About these data: all values are estimated by a machine-learned model of the named method and are neither calculated nor measured. Some random noise has been added.

Modelling the Cd_Si–Na_Si complex in diamond cubic silicon with surrogate HSE06, one finds that the pairing energy (isolated defects minus complex) for neutral pair from neutral constituents is 1.4 eV.
Applied to α-germanium containing the Fe_i defect attached to the vacancy-dopant cluster As4V (remark: all defects neutral), surrogate HSE06 gives the interstitial trapping energy as 2.9 eV.
The surrogate HSE06 pairing energy for neutral pair from neutral constituents (> 0 is attractive) for the Hf_i–Na_i complex in Ge is 0.9 eV.
The energy of segregation (dopant at the optimal interface site minus dopant in the semiconductor) for diplatinum silicide on SiGe(110) with Zn substituting for Si at the interface (remark: an idealized interface), according to surrogate r2SCAN, is -0.3 eV.
